Machine-learning estimates, not calculations

Ag (space group Fm-3m), Sc migration by the vacancy mechanism, fcc, on Ag's site, paired with a vacancy of Ag by ML-predicted r2SCAN -> migration barrier 0.67 eV
cubic calcium fluoride, Zn incorporated on the Ca sublattice complexed with a missing F atom by ML-estimated HSE06 (remark: shallow levels aren't counted) -> E(0/-) - E<sub>VBM</sub> 7.41 eV
Si3N4 (space group P63/m), As migration by the vacancy mechanism, β-phase, on N's site, paired with a vacancy of N, charge -1 by ML-estimated r2SCAN -> migration barrier 4.91 eV
zincblende gallium antimonide, P incorporated on the Sb sublattice complexed with Ti incorporated on the Ga sublattice by ML-predicted HSE06 (remark: shallow levels aren't counted) -> E(+/-) - E<sub>VBM</sub> 0.72 eV
zincblende Si<sub>0.5</sub>Ge<sub>0.5</sub>, Co incorporated on the Ge sublattice complexed with Sb incorporated on the Si sublattice, ordered arrangement of the alloy atoms by ML-predicted HSE06 -> E<sub>bind</sub> (neutral pair from neutral constituents, positive if bound) 1.18 eV
ZnO (space group P63mc), P migration by the interstitial mechanism, wurtzite, charge +1 by ML-HSE06 -> migration barrier 1.43 eV
4H-silicon carbide, Ge incorporated on the C sublattice complexed with a missing Si atom by ML-HSE06 (remark: shallow levels aren't counted) -> E<sub>CBM</sub> - E(0/-) 1.63 eV
diamond cubic Si (space group Fd-3m), Ag on Si's site next to a vacancy of Si by ML-HSE06 (remark: shallow levels aren't counted) -> E(0/-) - E<sub>VBM</sub> 0.41 eV
alpha-quartz germanium dioxide (space group P3<sub>1</sub>21), B incorporated on the Ge sublattice complexed with Mo incorporated on the Ge sublattice by ML-estimated HSE06 (remark: shallow levels aren't counted) -> E(+/0) - E<sub>VBM</sub> 3.33 eV
romarchite (tin monoxide), C incorporated on the O sublattice complexed with Li incorporated on the Sn sublattice by estimated HSE06 (remark: shallow levels aren't counted) -> E(4+/3+) - E<sub>VBM</sub> 0.32 eV
bromellite (beryllium oxide), N incorporated on the O sublattice complexed with P incorporated on the O sublattice by estimated HSE06 (remark: shallow levels aren't counted) -> E(+/0) - E<sub>VBM</sub> 2.78 eV
α-alumina (space group R-3c), Sn incorporated on the Al sublattice complexed with Sn incorporated on the Al sublattice by ML-estimated HSE06 (remark: shallow levels aren't counted) -> E(0/2-) - E<sub>VBM</sub> 6.24 eV
h-boron nitride (space group P6<sub>3</sub>/mmc), Zn incorporated on the B sublattice complexed with a missing B atom by ML-predicted HSE06 -> E<sub>bind</sub> (Zn<sub>B</sub>′ + v<sub>B</sub>′′′ → (Zn<sub>B</sub>-v<sub>B</sub>)′′′′, positive if bound) -1.06 eV
germanium (space group Fd-3m), Mn diffusing interstitially, diamond-cubic, 2+ charge state by ML-estimated r2SCAN -> migration barrier 0.51 eV
Si2N2O (space group Cmc21), Si on N's site next to a vacancy of N by ML-estimated HSE06 -> E<sub>bind</sub> (Si<sub>N</sub><sup>•</sup> + v<sub>N</sub><sup>•</sup> → (Si<sub>N</sub>-v<sub>N</sub>)<sup>••</sup>, positive if bound) 0.11 eV
alpha-quartz SiO2 (space group P3221), Zn on Si's site next to a vacancy of Si by ML-HSE06 (remark: shallow levels aren't counted) -> E(0/-) - E<sub>VBM</sub> 2.27 eV
beta-gallium oxide (space group C2/m), Al incorporated on the Ga sublattice complexed with B incorporated on the Ga sublattice by ML-predicted HSE06 (remark: shallow levels aren't counted) -> E(+/0) - E<sub>VBM</sub> 0.62 eV
indium phosphide (space group F-43m), S–vacancy pair moving on the P sublattice, zinc-blende, 2- charge state by ML-predicted r2SCAN -> migration barrier 2.35 eV
zirconia (space group P2<sub>1</sub>/c), B diffusing interstitially, monoclinic, 1- charge state by estimated r2SCAN -> migration barrier 1.56 eV
ferroelectric orthorhombic hafnium oxide, Mg incorporated on the Hf sublattice complexed with an O interstitial by ML-predicted HSE06 (remark: shallow levels aren't counted) -> E<sub>CBM</sub> - E(0/2-) 4.42 eV
zinc-blende GaAs (space group F-43m), F on As's site next to In on Ga's site by ML-HSE06 -> E<sub>bind</sub> (neutral pair from neutral constituents, positive if bound) 0.62 eV
zirconium silicate (space group I4<sub>1</sub>/amd), C–vacancy pair moving on the O sublattice, zircon-type, neutral charge state by surrogate HSE06 -> migration barrier 2.25 eV
ZnTe (space group F-43m), interstitial C next to interstitial Cr by ML-estimated HSE06 (remark: shallow levels aren't counted) -> E(2+/+) - E<sub>VBM</sub> 0.19 eV
zircon-type hafnium silicate, Ag incorporated on the Hf sublattice complexed with Fe incorporated on the Si sublattice by ML-predicted HSE06 (remark: shallow levels aren't counted) -> E(0/-) - E<sub>VBM</sub> 1.27 eV
carbon (space group Fd-3m), N substitutional complexed with a Ru substitutional by ML-HSE06 (remark: shallow levels aren't counted) -> E(3+/2+) - E<sub>VBM</sub> 0.23 eV
wurtzite gallium nitride (space group P6<sub>3</sub>mc), As incorporated on the Ga sublattice complexed with Cl incorporated on the N sublattice by estimated HSE06 -> E<sub>bind</sub> (neutral pair from neutral constituents, positive if bound) 1.16 eV
zinc-blende ZnS (space group F-43m), Si on Zn's site next to interstitial Li by estimated HSE06 (remark: shallow levels aren't counted) -> E(3+/+) - E<sub>VBM</sub> 1.74 eV
antiferrodistortive strontium titanate, K incorporated on the Ti sublattice complexed with a Li interstitial defect by surrogate HSE06 -> E<sub>bind</sub> (E<sub>F</sub> = E<sub>v</sub> + E<sub>g</sub>/2, positive if bound) 0.24 eV
anatase (titanium dioxide), Na incorporated on the Ti sublattice complexed with P incorporated on the Ti sublattice by ML-HSE06 (remark: shallow levels aren't counted) -> E(0/2-) - E<sub>VBM</sub> 1.5 eV
2H-MoS2 (space group P63/mmc), Si on Mo's site next to Ta on Mo's site by ML-estimated HSE06 -> E<sub>bind</sub> (neutral pair from neutral constituents, positive if bound) 0.02 eV
titanium disilicide (space group Fddd), H–vacancy pair moving on the Ti sublattice, C54 by ML-estimated r2SCAN -> migration barrier 2.82 eV
YOF (space group R-3m), W migration by the vacancy mechanism, rhombohedral, on Y's site, paired with a vacancy of Y, charge 0 by surrogate r2SCAN -> migration barrier 3.61 eV